Machine-learning estimates, not calculations

Q: What does ML-r2SCAN+rVV10 give for Fddd TiSi2(111)/Fm-3m HoS(100)?
A: The interfacial work of separation is 1.37 J m⁻².